Hf<sub>3</sub>Al on a-HfO<sub>2</sub>, with 4.5 interfacial O atoms per nm²; ML-r2SCAN meta-GGA (remark: a learned potential made the glass; this method failed a lab check); metal gate effective work function 3.56 eV
VPd on a-HfO<sub>2</sub>; ML-r2SCAN meta-GGA (remark: a learned potential made the glass; this method failed a lab check); metal gate effective work function 4.13 eV
crystalline HfW on a-HfO<sub>2</sub>, with 4.5 interfacial O atoms per nm²; ML-r2SCAN meta-GGA (remark: a learned potential made the glass; this method failed a lab check); metal gate effective work function 3.76 eV
crystalline TaWN<sub>2</sub> on a-Al<sub>2</sub>O<sub>3</sub>; ML-r2SCAN meta-GGA (remark: a learned potential made the glass; this method failed a lab check); metal gate effective work function 4.83 eV
Sc<sub>3</sub>Lu on a-HfO<sub>2</sub>, with 2 interfacial O atoms per nm²; ML-r2SCAN meta-GGA (remark: a learned potential made the glass; this method failed a lab check); metal gate effective work function 3.37 eV
Ru<sub>3</sub>Y on a-ZrO<sub>2</sub>; ML-r2SCAN meta-GGA (remark: a learned potential made the glass; this method failed a lab check); metal gate effective work function 3.82 eV
crystalline IrC on a-ZrO<sub>2</sub>; ML-r2SCAN meta-GGA (remark: a learned potential made the glass; this method failed a lab check); metal gate effective work function 4.53 eV
V<sub>3</sub>La on a-HfO<sub>2</sub>; ML-r2SCAN meta-GGA (remark: a learned potential made the glass; this method failed a lab check); metal gate effective work function 3.32 eV